{"formula": "cubic PbS(100) covered by tetragonal NbP(001)", "xc": "ML-r2SCAN+rVV10 with HSE06 band edges", "remark": "this method failed a lab check", "electron injection barrier [eV]": 0.20}